## trigonal KCuZn₂B₂O₆F in P3̄1c, (0001) facet, from the bulk band edges
ML-HSE results
ionisation energy: 5.69 eV

## triclinic TlNaS₂O₇ in P1̄, (010) facet, from the bulk band edges
ML-r²SCAN results
ionisation energy: 7.59 eV

## monoclinic CrAuS₄ in P2/m, (001) facet, from the bulk band edges
ML-r2SCAN+rVV10 results
ionisation energy: 5.60 eV

## rhombohedral Y₄Ba₃O₉ in R3̄m, (0001) facet, from the bulk band edges
ML-r²SCAN results
ionisation energy: 2.12 eV

## trigonal Al₂InAs₃ in P3m1, (101̄2) facet, from the bulk band edges
ML-r2SCAN+rVV10 results
ionisation energy: 5.29 eV

## rhombohedral SrBa₈Sb₆ in R3̄, (0001) facet, from the bulk band edges
ML-HSE results
ionisation energy: 2.44 eV

## rhombohedral Al₆Ge₅ in R3̄c, (0001) facet, from the bulk band edges
ML-HSE results
ionisation energy: 4.96 eV

## half-Heusler BiRhZr, (110) facet, from the bulk band edges
ML-r²SCAN results
ionisation energy: 4.13 eV